Machine-learned estimates follow: all values approximate what the named method would give, and none is a calculation or measurement. Some random noise has been added.

For the relaxed interfacial work of separation of HfO2 (101) (tetragonal zirconia structure) covered first with Cl at a coverage of 1.25 ML and then with In (101) (remark: not checked against measurements), ML-estimated r²SCAN yields 0.2 J m-2.
In this work, the work of separation for the Sn (100)-on-YF3 (010) (β-YF3 structure) interface carrying P at 12.7 atoms per nm² (remark: not checked against measurements) at the ML-estimated r²SCAN level is 0.1 J m-2.
Our ML-estimated r²SCAN estimate of the work of adhesion (energy per area to part the interface into relaxed surfaces, leaving the impurity where the energy is lower) for the Ba (110)-on-Ni2Si (210) (Co2Si structure) interface carrying 1.3e15 S atoms per square centimetre (remark: not checked against measurements) is 0.1 J m-2.
When a film of Fe (110) on NaCl (110) (rock salt structure) with 1/3 ML of Al at the interface (remark: this method failed a lab check: a work of adhesion's change between two substrates) is treated with ML-estimated r2SCAN+rVV10, the work of separation (relaxed, with the impurity staying on whichever surface gives the lower energy) is 0.5 J m-2.
ML-estimated r2SCAN+rVV10 relaxed work of adhesion for ZnO (10-10) (wurtzite structure) covered first with O at 9.9 atoms per nm² and then with Re (0001) (remark: this method failed a lab check: a work of adhesion's change between two substrates): 0.8 J m-2.
Q: What is the ML-estimated r2SCAN+rVV10 relaxed work of separation (cost per unit area of detaching the film, with the impurity on the more favourable face) for Ag (111) bonded to LaGaO3 (010) (orthorhombic perovskite structure) with F at 4.4 atoms per nm² in between (remark: this method failed a lab check: a work of adhesion's change between two substrates)? A: about 1.8 J m-2.
For Cd (0001) deposited over C at a coverage of 2/3 ML on CaO (110) (rock salt structure) (remark: this method failed a lab check: a work of adhesion's change between two substrates), the impurity-modified work of separation expected from ML-estimated r2SCAN+rVV10 is about 0.6 J m-2.
